These calculated values have been blurred a little, so none is exact.

This section concerns the N-on-As or N-on-P substitutional defect at the interface of In0.5Ga0.5P on (001) GaAs (impurity sheet density 1.56×10¹⁴ cm⁻²), whose interfacial segregation energy relative to bulk GaAs in approximate HSE06 hybrid DFT is -0.19 eV.
The entry for crystalline MoN/a-HfO2 (remark: a learned potential made the glass) records the approximate r2SCAN meta-GGA rigid work of separation as 2.0 J/m2.
Approximate LDA (Quantum ESPRESSO, on a learned potential's structure, mesh ang: 32) predicts the ΔE_seg per defect for a Σ11(113) grain boundary in Rh with H in hole 1 to be about -0.1 eV.
In this work, the metastable charge-state transition level (+3/+2) under the CBM for the F-N pair (F_{O}–N_{O}) in cubic yttrium(III) oxide (Ia-3) at the approximate HSE06 hybrid DFT level is 3.99 eV.
The table lists the approximate HSE06 hybrid DFT metastable charge-state transition level (+2/+1) under the CBM for the B-H pair (B_{Be}–H_{i}) in wurtzite beryllia (P63mc) as about 4.69 eV.
Our approximate r2SCAN+rVV10 with HSE06 band edges estimate of the Ev(PtSeS) - Ev(LaOCl) for a LaOCl/PtSeS heterobilayer (remark: this method failed a lab check: barrier for holes) is 1.51 eV.
Within the approximate HSE06 + SOC approximation, the Ec(In0.875Ga0.125As) - Ec(AlSb) for AlSb/In0.875Ga0.125As on GaSb(110) takes the value about -1.44 eV.
Q: What is the approximate HSE06 hybrid DFT migration energy in the (0 0 1) plane for As migration by the interstitial mechanism in GaN (P63mc, wurtzite, charge +3)? A: 1.01 eV.
If approximate r2SCAN meta-GGA is used for Te substituting for Si at the interface between GaP and the Si(001) substrate (impurity sheet density 1.69×10¹⁴ cm⁻²), the resulting energy difference ΔE (substitutional site in the 2nd Si atomic plane minus main interfacial site) is -0.03 eV.
The approximate PBE0 data give the charge-state transition level (-1/-2) referenced to the VBM for the La-vacancy pair (La_{Ca}–V_{Ca}) in fluorite calcium difluoride (remark: at or just beyond a band edge in HSE06) as about 9.91 eV.
In this work, the Ev(InP) - Ev(CdS0.625Se0.375) for the InP/CdS0.625Se0.375 heterojunction on InP(110) at the approximate HSE06 + SOC level is 0.8 eV.
